Within ML-r2SCAN+rVV10, a-LaZrOxNy (La:Zr = 51:49, O:N = 63:37) (remark: a learned potential made the glass) is found to have a formation energy of -2.90 eV/atom. Within ML-r2SCAN+rVV10, a-As0.12Sb0.05Se0.83 (remark: a learned potential made the glass) is found to have a formation energy of 0.03 eV/atom. Within ML-r2SCAN+rVV10, amorphous B52H22N14Ge12 at 2.137 g/cm³ (remark: a learned potential made the glass) is found to have a formation energy of -0.11 eV/atom. amorphous Si39Al24Ti19B18 oxynitride with 44% N was studied in ML-r2SCAN+rVV10 (remark: a learned potential made the glass), where its formation energy equals -2.14 eV/atom. a-SiCaOxNy (Si:Ca = 50:50, O:N = 50:50) was studied in ML-r2SCAN+rVV10 (remark: a learned potential made the glass), where its formation energy equals -2.25 eV/atom. Within ML-r2SCAN+rVV10, amorphous Sn89Ta11 oxynitride with 18% N (remark: a learned potential made the glass) is found to have a formation energy of -1.70 eV/atom. Within ML-r2SCAN+rVV10, a-Zn0.62Si0.2In0.18O1.29 (remark: a learned potential made the glass) is found to have a formation energy of -1.96 eV/atom. Fe0.82B0.11P0.07 amorphous alloy was studied in ML-r2SCAN (remark: a learned potential made the glass), where its formation energy equals 0.00 eV/atom. Within ML-r2SCAN+rVV10, a-Zr0.49Al0.35Bi0.16O1.745 (remark: a learned potential made the glass) is found to have a formation energy of -3.18 eV/atom. Within ML-r2SCAN+rVV10, amorphous La57Sc43 oxide (remark: a learned potential made the glass) is found to have a formation energy of -3.74 eV/atom. Within ML-r2SCAN+rVV10, a-Sn0.66Hf0.15In0.12Ga0.07O1.905 (remark: a learned potential made the glass) is found to have a formation energy of -2.06 eV/atom. Within ML-r2SCAN, Cr–Ta amorphous alloy (90 at.% Cr and 10 at.% Ta) (remark: a learned potential made the glass) is found to have a formation energy of 0.43 eV/atom. Within ML-r2SCAN+rVV10, a-Sn0.5Zn0.39Ge0.11O1.61 (remark: a learned potential made the glass) is found to have a formation energy of -1.70 eV/atom. Within ML-r2SCAN+rVV10, amorphous Ge60Fe40 oxide (remark: a learned potential made the glass) is found to have a formation energy of -1.85 eV/atom. amorphous Sb13Ge7Se67Te13 was studied in ML-r2SCAN+rVV10 (remark: a learned potential made the glass), where its formation energy equals -0.05 eV/atom. Within ML-r2SCAN+rVV10, a-Bi0.4As0.08Se0.52 (remark: a learned potential made the glass) is found to have a formation energy of -0.25 eV/atom. Within ML-r2SCAN+rVV10, a-Hf0.82Al0.18O1.91 (remark: a learned potential made the glass) is found to have a formation energy of -3.65 eV/atom. a-HfGaOxNy (Hf:Ga = 77:23, O:N = 68:32) was studied in ML-r2SCAN+rVV10 (remark: a learned potential made the glass), where its formation energy equals -2.74 eV/atom. Within ML-r2SCAN, Co0.61Ti0.1B0.29 amorphous alloy (remark: a learned potential made the glass) is found to have a formation energy of -0.13 eV/atom. Within ML-r2SCAN, Al0.45Ni0.32Fe0.23 amorphous alloy (remark: a learned potential made the glass) is found to have a formation energy of -0.25 eV/atom. a-Zr0.96Al0.04O1.98 was studied in ML-r2SCAN+rVV10 (remark: a learned potential made the glass), where its formation energy equals -3.65 eV/atom. amorphous Ni29N48B23 was studied in ML-r2SCAN (remark: a learned potential made the glass), where its formation energy equals -0.27 eV/atom. Within ML-r2SCAN+rVV10, a-W0.36In0.32Hf0.17Al0.15O2.125 (remark: a learned potential made the glass) is found to have a formation energy of -2.49 eV/atom. Within ML-r2SCAN+rVV10, melt-quenched amorphous (GeO2)0.54(MgO)0.31(Al2O3)0.121(B2O3)0.029 (remark: a learned potential made the glass) is found to have a formation energy of -2.35 eV/atom.